(W,Sn)Ox-inserted amorphous SiO2/HfO2 (inserted cations: 75% W, 25% Sn) | ML-DFT-r2SCAN (remark: a learned potential made the glass; this method failed a lab check; the HfO2 is largely crystalline) | gate threshold voltage shift: -0.25 V
Si0.6Ho0.4O1.8 deposited on GaN | ML-r2SCAN with hybrid band edges (remark: a learned potential made the glass; this method failed a lab check; 4f levels left out) | electron barrier height: 3.1 eV
Y2AlS (Cmcm, No. 63), (010) face | ML-DFT-r2SCAN | surface energy σ: 0.7 J/m²
BaIn4Sn3 (P4/mmm, No. 123) | ML-DFT-r2SCAN | shear modulus of elasticity: 9 GPa
film of Ca3Au on HfO2 | ML-DFT-r2SCAN (remark: a learned potential made the glass) | unrelaxed W_sep: 2.6 J/m²
interface of Ga0.875In0.125As with In0.5625Al0.3125Ga0.125P (substrate: Al0.375Ga0.625P(001)) | ML-HSE06 with spin–orbit coupling (remark: this method failed a lab check) | barrier height for electrons going from In0.125Ga0.875As to In0.5625Al0.3125Ga0.125P: 0.0 eV
(W,Li)Ox-inserted amorphous SiO2/HfO2 (inserted cations: 75% W, 25% Li) | ML-DFT-r2SCAN (remark: a learned potential made the glass; this method failed a lab check; the HfO2 is largely crystalline) | gate threshold voltage shift: -0.49 V
orthorhombic GeF2(011)/orthorhombic Zn2SnO4(010) [spinel (110)] heterostructure | ML-r2SCAN+rVV10 with HSE06 band edges | barrier height for holes going from GeF2 to Zn2SnO4: 0.5 eV
(Gd,Yb)Ox-inserted amorphous SiO2/HfO2 (inserted cations: 50% Gd, 50% Yb) | ML-DFT-r2SCAN (remark: a learned potential made the glass; this method failed a lab check; the HfO2 is largely crystalline) | gate threshold voltage shift: -0.37 V
interface of Al0.875In0.125N with Ga0.75Al0.25N (substrate: AlN(0001)) | ML-HSE06 with spin–orbit coupling (remark: this method failed a lab check) | barrier height for electrons going from In0.125Al0.875N to Al0.25Ga0.75N: -0.3 eV
film of orthorhombic Ru5Si3(010) on rhombohedral MoS2(0001) | ML-r2SCAN+rVV10 (remark: this method failed a lab check) | ideal work of separation (W_sep): 1.2 J/m²
trigonal La2O3(0001)/cubic CaO(100) heterostructure | ML-r2SCAN+rVV10 with HSE06 band edges | barrier height for holes going from La2O3 to CaO: -0.4 eV